Ca5ZnIn2Ag11Ge6Pt14 (Pmn21); ML-r2SCAN; phonon-limited resistivity at 300 K 29.4 μΩ cm